Approximate values from a learned model for materials that may not exist (not calculations):

formula; symmetry; case; method; remark; result
ordered Na0.5Li0.5MnO4; I4mm; -; ML-r2SCAN+SOC; -; spin-splitting parameter α of the valence band 0.0438 eV Å
batisite (Na2BaTi2Si4O14); Ima2; -; ML-r2SCAN shifted to the HSE06 gap; -; predicted absorption onset energy minus bandgap 0.077 eV
InSb3O6; P21/c; Sb vacancy, in the growth that favours it most; ML-r2SCAN with HSE06 band edges; further charges may be stable; E_form at the VBM (q = +1) 2.63 eV
ordered Ba0.5Ca0.5Nb2O6; P-1; -; ML-r2SCAN; -; cohesive energy 6.66 eV/atom
Ta48Ge15As; P1; -; ML-r2SCAN; -; DOS at EF 0.551 per eV per atom
Na2LiAlF6; P-1; -; ML-r2SCAN; -; electron effective mass mn* (density of states) 0.61 m_e
Cs3AuGe4; Pmmn; -; ML-r2SCAN; -; predicted rate of change of the minimum vertical gap with the natural logarithm of volume 0.50 eV
Na2CaHfO4; I-42m; -; ML-HSE06; -; normal-incidence reflectance below the band gap 0.069
LaZrBi; I4/mmm; -; ML-r2SCAN; -; cohesive energy 4.74 eV/atom
HfPt2; P6222; V(Hf)[0] defect, Hf-rich; ML-r2SCAN; -; unrelaxed E_form 4.69 eV
ordered Mg0.75Zn0.25Au2O4; P321; at 300 K; ML-r2SCAN; -; percent 4-phonon contribution to τ⁻¹ of heat-carrying phonons 8.8
Au2TiPt3; P63/mmc; -; ML-r2SCAN; -; elastic stiffness C33 301 GPa
Ba2Rh4AgCo3; P-4m2; -; ML-r2SCAN; -; average interband dielectric loss factor ε″ over the 800–2500 nm band 36.6
LaZr18AgTe6; Imm2; -; ML-r2SCAN+rVV10; -; Young's modulus (Y) 122 GPa
FeGaRhSnAs4; Pc; -; ML-r2SCAN+rVV10; -; ferromagnetic stabilization energy relative to the lowest competing magnetic order -74 meV per magnetic atom
NaY2PaS6; R3; -; ML-r2SCAN+SOC; -; electronic band gap at the r2SCAN+SOC level 2.06 eV